| formula | symmetry | system | method | result |
|---|---|---|---|---|
| Na2LaNb4SbO8 | P21/m | temperature: 300 | ML-r²SCAN | mean lattice thermal conductivity with one isotope of each element at 300 K by the Boltzmann equation in r2SCAN 9.1 W/(m K) |
| Cd(BF4)F | C2/c | absolute temperature 300 K | ML-r²SCAN | isotopically pure lattice thermal conductivity 1.21 W/(m K) |
| FrFeSe2 | Cmc21 | temperature: 300 | ML-r²SCAN+rVV10 | mean lattice thermal conductivity with one isotope of each element at 300 K by the Boltzmann equation in r2SCAN 0.87 W/(m K) |
| Ca2MnNbO6 | P1 | absolute temperature 300 K | ML-r²SCAN+U | isotopically pure lattice thermal conductivity 4.6 W/(m K) |